| Formula | Space group | Functional | VB1–VB2 splitting [eV] |
|---|---|---|---|
| Ti₂ErYO₇ | Cmce | ML-r²SCAN | 0.012 |
| C₃H₈BrO₆PZn | P2₁/c | ML-r2SCAN+rVV10 | 0.001 |
| NaMnB3Mo2AsO14 | I-4m2 | ML-r²SCAN | 0.366 |
| K3Na2I5 | Immm | ML-r2SCAN+rVV10 | 0.003 |
| SrPbI₄ | I4₁/amd | ML-r2SCAN+rVV10 | 0.096 |
| Y6PdI10 | P-1 | ML-r2SCAN+rVV10 | 0.087 |
| Ta₃SbP₆O₂₄ | R3 | ML-r²SCAN | 1.640 |
| SrLaO₄Lu | P2₁/c | ML-r²SCAN | 0.001 |
| Dy₂As₄O₉ | C2 | ML-r²SCAN | 0.347 |
| GaRaAsO₅ | C2/c | ML-r²SCAN | 0.093 |
| KSbSe₂ | Cc | ML-r²SCAN | 0.161 |
| Zn₃CaSr₂S₃O₃ | R3m | ML-r2SCAN+rVV10 | 0.001 |
| MgSc₆HfAs₈O₃₂ | I4̄2m | ML-r²SCAN | 0.007 |
| K₅OI₂Cl | Immm | ML-r2SCAN+rVV10 | 0.076 |
| Al₇YN₈ | Cm | ML-r²SCAN | 0.092 |
| WHoO₄Br | P1̄ | ML-r²SCAN | 0.559 |